Estimates for ideal, clean interfaces

Imma Zn2SnO4(101) [spinel (111)] on P63/mmc MoTe2(0001) by surrogate r2SCAN+rVV10 => W$_{sep}$ 0.6 J m-2
CaCd$_2$Sb$_2$(0001) (P$\bar{3}$m1) on top of Na$_3$Sb(0001) (P6$_3$/mmc) by surrogate r2SCAN+rVV10 => W$_{sep}$ 0.76 J m-2
Hf$_3$AlN(021) (Cmcm) on top of Ba$_2$SnO$_4$(001) (I4/mmm) by surrogate r2SCAN+rVV10 (remark: this method failed a lab check: work of separation) => W$_{sep}$ 1.41 J m-2
P-3m1 HfTe2(0001) on Pnma PdSi(111) by surrogate r2SCAN+rVV10 => W$_{sep}$ 0.85 J m-2
PdSb$_2$(111) (Pa$\bar{3}$) on top of Be$_2$C(111) (Fm$\bar{3}$m) by surrogate r2SCAN+rVV10 (remark: this method failed a lab check: work of separation) => W$_{sep}$ 1.25 J m-2
ZnF$_2$(100) (P4$_2$/mnm) on top of AgInTe$_2$(110) (I$\bar{4}$2d) by surrogate r2SCAN+rVV10 => W$_{sep}$ 0.48 J m-2
Co$_2$FeAl(111) (Fm$\bar{3}$m) on top of HfO$_2$(110) (Fm$\bar{3}$m) by surrogate r2SCAN+rVV10 (remark: this method failed a lab check: work of separation) => W$_{sep}$ 2.12 J m-2
V$_3$Si(111) (Pm$\bar{3}$n) on top of ZnO(0001)A (P6$_3$mc) by surrogate r2SCAN+rVV10 (remark: this method failed a lab check: work of separation) => W$_{sep}$ 3.96 J m-2
AgScSe$_2$(10$\bar{1}$4) (P$\bar{3}$m1) on top of MnSe(100) (Fm$\bar{3}$m) by surrogate r2SCAN+rVV10 => W$_{sep}$ 0.84 J m-2
P-3m1 ZrTe2(0001) on Pnma PtSi(100) by surrogate r2SCAN+rVV10 => W$_{sep}$ 0.69 J m-2
P2/c ScNbO4(110) on P-3m1 Mg3Nb6O11(11-20) by surrogate r2SCAN+rVV10 => W$_{sep}$ 1.57 J m-2
Ag(001) on W5Si3(101) (W5Si3 structure) by surrogate r2SCAN+rVV10 (remark: this method has passed no lab check, and failed one on pairs that react) => W$_{sep}$ 2.5 J m-2
SiO$_2$(001) (P4$_1$2$_1$2) on top of Sr$_4$As$_2$O(001) (I4/mmm) by surrogate r2SCAN+rVV10 => W$_{sep}$ 2.95 J m-2
I4/mmm In(001) on Pnma Pt2Ge3(001) by surrogate r2SCAN+rVV10 => W$_{sep}$ 1.69 J m-2
NbAs(001) (I4$_1$md) on top of NbP(001) (I4$_1$md) by surrogate r2SCAN+rVV10 => W$_{sep}$ 6.45 J m-2
Pm-3n Nb3Au(100) on Pm-3m MgPd(111) by surrogate r2SCAN+rVV10 => W$_{sep}$ 3.5 J m-2
Pm-3n Nb3Au(111) on I4/mcm RbN3(100) by surrogate r2SCAN+rVV10 (remark: this method failed a lab check: work of separation) => W$_{sep}$ 1.2 J m-2
TiAl$_3$(001) (I4/mmm) on top of Sr$_3$P$_4$(110) (Fdd2) by surrogate r2SCAN+rVV10 (remark: this method failed a lab check: work of separation) => W$_{sep}$ 1.53 J m-2
NbP(101) (I4$_1$md) on top of NiSi(111) (Pnma) by surrogate r2SCAN+rVV10 => W$_{sep}$ 3.74 J m-2
NiSi(011) (Pnma) on top of Cs$_2$S$_3$(110) (Cmc2$_1$) by surrogate r2SCAN+rVV10 (remark: this method failed a lab check: work of separation) => W$_{sep}$ 0.68 J m-2
P4/mmm CoPt(101) on R-3m RbDyO2(0001) by surrogate r2SCAN+rVV10 (remark: this method failed a lab check: work of separation) => W$_{sep}$ 0.48 J m-2
Cu$_6$Sn$_5$(001) (C2/c) on top of Rh(110) (Fm$\bar{3}$m) by surrogate r2SCAN+rVV10 => W$_{sep}$ 3.83 J m-2
FeB(001) (Pnma) on top of Ca(100) (Fm$\bar{3}$m) by surrogate r2SCAN+rVV10 => W$_{sep}$ 2.17 J m-2
LaPb$_3$(110) (Pm$\bar{3}$m) on top of Zr(10$\bar{1}$0) (P6$_3$/mmc) by surrogate r2SCAN+rVV10 => W$_{sep}$ 2.32 J m-2
AuZn(110) (Pm$\bar{3}$m) on top of Cu$_2$CdGeTe$_4$(110) (I$\bar{4}$2m) by surrogate r2SCAN+rVV10 (remark: this method failed a lab check: work of separation) => W$_{sep}$ 0.95 J m-2
AuSn(0001) (P6$_3$/mmc) on top of Y$_5$Ge$_3$(0001) (P6$_3$/mcm) by surrogate r2SCAN+rVV10 => W$_{sep}$ 3.05 J m-2
Ca(111)/Ta$_2$C(01$\bar{1}$1) stack by surrogate r2SCAN+rVV10 (remark: this method has passed no lab check, and failed one on pairs that react) => W$_{sep}$ 2.02 J m-2
BiTaO$_4$(010) (Pnna) on top of FeP$_2$(001) (Pnnm) by surrogate r2SCAN+rVV10 => W$_{sep}$ 1.75 J m-2
NbRu(110) (P4/mmm) on top of CaGeN$_2$(001) (I$\bar{4}$2d) by surrogate r2SCAN+rVV10 (remark: this method failed a lab check: work of separation) => W$_{sep}$ 3.34 J m-2
PrH$_2$(110) (Fm$\bar{3}$m) on top of AgLaOS(001) (P4/nmm) by surrogate r2SCAN+rVV10 (remark: this method failed a lab check: work of separation) => W$_{sep}$ 1.8 J m-2
Pm-3n Nb3Sn(100) on Im-3m Ra(100) by surrogate r2SCAN+rVV10 => W$_{sep}$ 1.61 J m-2
P63/mmc Zn(0001) on F-43m LuNiSb(110) by surrogate r2SCAN+rVV10 (remark: this method failed a lab check: work of separation) => W$_{sep}$ 1.63 J m-2